Estimated by a model fitted to DFT

Crystal & Theory & Remark & Work of separation [J/m²] \\
\hline
B2 TbMg (110)/cubic SiGe (110) & estimated r2SCAN+rVV10 & this method failed a lab check: work of separation & 2.6 \\
tetragonal Nb₅Si₃ (100)/SiO₂ (110) (I4̄2d) & estimated r2SCAN+rVV10 & this method failed a lab check: work of separation & 2.2 \\
rhombohedral LiPb (101̄1)/tetragonal PtS (112) & estimated r2SCAN+rVV10 & this method failed a lab check: work of separation & 2.3 \\
sulvanite-type Cu₃TaTe₄ (110)/zinc-blende ZnTe (100) & estimated r2SCAN+rVV10 & - & 0.5 \\
cubic ScAl₃ (100)/tetragonal BaTiO₃ (100) & estimated r2SCAN+rVV10 & this method failed a lab check: work of separation & 2.4 \\
TiSi₂ (010) (Cmcm)/rhombohedral CaPdF₆ (101̄1) & estimated r2SCAN+rVV10 & this method failed a lab check: work of separation & 4.2 \\
orthorhombic ZrGe₂ (010)/SiC (100) (F4̄3m) & estimated r2SCAN+rVV10 & this method failed a lab check: work of separation & 4.1 \\
rutile RuO₂ (110)/cubic ScB₁₂ (110) & estimated r2SCAN+rVV10 & - & 3.8 \\
antiperovskite Ti₃InN (100)/monoclinic CuAl (001) & estimated r2SCAN+rVV10 & - & 2.9 \\
BeAl₂O₄ (101)–In (101) interface & estimated r2SCAN+rVV10 & this method failed a lab check: a work of adhesion's change between two substrates & 0.7 \\
NaCl-type ThGe (100)/tetragonal PdHg (101) & estimated r2SCAN+rVV10 & - & 2 \\
cubic HfRu (110)/tetragonal MnIr (101) & estimated r2SCAN+rVV10 & - & 4.4 \\
β-SiB₃ (010)/hexagonal CrSi₂ (101̄0) & estimated r2SCAN+rVV10 & - & 3.1 \\
P4/mbm Ta3B2(100) on Fm-3m Pt(100) & estimated r2SCAN+rVV10 & - & 6.1 \\
CsCl-type YbPd (110)/cubic CdTe (110) & estimated r2SCAN+rVV10 & this method failed a lab check: work of separation & 1.6 \\
hexagonal NbB₂ (101̄1)/cubic BeS (110) & estimated r2SCAN+rVV10 & this method failed a lab check: work of separation & 0.8 \\